Estimated by a model fitted to DFT

La(111) on TiC(110) (rock salt structure)
functional: estimated r2SCAN+rVV10
remark: this method has passed no lab check, and failed one on pairs that react
interface separation energy: 3.66 J/m^2

film of Nb3B2(111) on dinickel boride (110)
functional: estimated r2SCAN+rVV10
work of separation per unit area: 4.85 J/m^2